Calculated results with some random noise added

{"compound": "beta-Ga2O3", "space_group": "C2/m", "system": "vacancy-H pair (V_Ga–H_i)", "method": "approximate HSE06 hybrid DFT", "remark": "v_Ga–H_i(+2) can rearrange into a lower defect; the host may rearrange around v_Ga–H_i(+2); the host may rearrange around v_Ga–H_i(+1); v_Ga–H_i can rearrange into a lower defect", "charge-state transition level (2+/+) under the CBM [eV]": 3.14}
{"compound": "HfZrO4", "space_group": "Pc", "system": "N on O's site, an ordered alloy", "method": "approximate HSE06 hybrid DFT", "charge-state transition level (2+/+) under the CBM [eV]": 3.72}
{"compound": "monoclinic HfO2", "system": "Mg-vacancy pair (Mg_Hf–V_O)", "method": "approximate HSE06 hybrid DFT", "remark": "at or just beyond a band edge in HSE06", "charge-state transition level (2-/3-) under the CBM [eV]": -0.44}
{"compound": "w-AlN", "system": "Be-Y pair (Be_Al–Y_Al)", "method": "approximate HSE06 hybrid DFT", "remark": "the host may rearrange around Be_Al–Y_Al(+1)", "charge-state transition level (+/0) under the CBM [eV]": 5.61}